Neural-network predictions:

ML-r2SCAN gives ordered Cd0.75Zn0.25Se in P-43m, cubic an estimated band gap of 1.19 eV.

ML-r2SCAN gives Cs2YTl4Bi3Se3S6(110) in P-1, triclinic a surface energy of 0.20 J/m².

ML-r²SCAN with HSE06 band edges predicts that Al on Si's site in BaGd3YSi3O13 in P63 (remark: further charges may be stable) has a transition level above valence band (0/-1) of 1.13 eV.

ML-r²SCAN+rVV10 predicts that RbCuSiS3 in C2/m (at 300 K) has an isotopically pure lattice thermal conductivity of 1.01 W/(m K).

ML-r2SCAN predicts that Sc2SrHfO6 in R3, rhombohedral has a mean electron mass of 2.52 electron masses.

ML-r²SCAN and HSE06 predicts that Cu2In2O5 in Pna2_1, orthorhombic has an electronic permittivity of 4.41.

ML-HSE06 + spin-orbit coupling gives the InxGa1−xAs (x = 0.4375)–Si1−xGex (x = 0.875) heterointerface, strained to Ge (001) (remark: this method failed a lab check) an electron barrier from the first layer into the second of 0.33 eV.

ML-r²SCAN+rVV10 gives ordered RbCr2Si0.5Sn0.5O8 in P-3m1, trigonal a shear modulus of 21.2 GPa.

ML-r²SCAN+U and HSE06 predicts that Al2VO4 in Imma has an electronic permittivity of 3.55.

ML-r²SCAN+rVV10 predicts that Ac4Si2SbO8Cl in Pnma, orthorhombic has a shear modulus of 44.2 GPa.

ML-r2SCAN gives MnSc2O4 in Cmcm, orthorhombic a mean lattice thermal conductivity with one isotope of each element at 300 K by the Boltzmann equation in r2SCAN of 7.5 W/(m K).

ML-r²SCAN+rVV10 gives Mg(H2SO4)2(HSO4)2 in P2_1/c, monoclinic an estimated band gap of 6.84 eV.